Machine-learning estimates, not calculations

Calculations on the tetragonal BaTiO3 (100)/rhombohedral CdCN2 (01-12) interface with ML-r2SCAN+rVV10 yield a W_sep of 0.67 J m⁻². Calculations on Pb(111) on Co-ended CoSi(111) (FeSi structure) with ML-r2SCAN+rVV10 (remark: this method has passed no lab check, and failed one on pairs that react) yield a W_sep of 1.6 J m⁻². Calculations on the orthorhombic Ag2BaSnSe4 (010)/hexagonal Na3P (0001) interface with ML-r2SCAN+rVV10 yield a W_sep of 0.37 J m⁻². Calculations on Pm-3m HfRu(100) on Fm-3m Na2S(111) with ML-r2SCAN+rVV10 (remark: this method failed a lab check: work of separation) yield a W_sep of 0.97 J m⁻².